Surrogate-model predictions

corundum (Al2O3), La on Al's site next to Ta on Al's site / estimated HSE06 / binding energy (positive if they attract) (between neutral defects) 0.47 eV
4H-CSi (P6$_{3}$mc, hexagonal), pair made of scandium substituting for silicon and vanadium substituting for carbon / ML-estimated HSE06 / complex binding energy (energy released on pairing) for $\mathrm{Sc_{Si}}^{0}$ + $\mathrm{vanadium_{C}}^{+}$ -> ($\mathrm{Sc_{Si}}$–$\mathrm{vanadium_{C}}$)$^{+}$ 1.48 eV
monoclinic HfO2, As replacing an O atom paired with substitutional Y on the Hf sublattice / ML-estimated HSE06 / neutral-state association energy 2.42 eV
wurtzite AlN (P63mc), carbon atom at an interstitial site next to a Cl_i interstitial / estimated HSE06 / binding energy (positive if they attract) (C_i(-2) + Cl_i(-1) → C_i–Cl_i(-3)) 0.18 eV
zinc-blende GaAs, Nb on the Ga site paired with Te in place of one As atom / ML-estimated HSE06 / binding energy, neutral complex from neutral partners 0.32 eV
diamond cubic Si (Fd-3m), S on Si's site next to interstitial Fe / estimated HSE06 / binding energy (positive if they attract) (Fermi level at the valence band's top) -0.22 eV
cubic diamond (C), Ga_C-Si_C complex / ML-predicted HSE06 / binding energy (positive if they attract) (Fermi level at the conduction band's bottom) -2.82 eV
monoclinic ZrO2, first-neighbour pair formed by the Ni interstitial and Fe occupying one Zr site / ML-HSE06 / binding energy (positive if they attract) (Fe_Zr(-1) + Ni_i(+2) → Fe_Zr–Ni_i(+1)) 0.95 eV
α-quartz SiO2, nearest-neighbor pair of interstitial F and Be on the Si site / ML-HSE06 / defect-pair binding energy for Be_Si(-1) + F_i(-1) → Be_Si–F_i(-2) 0.03 eV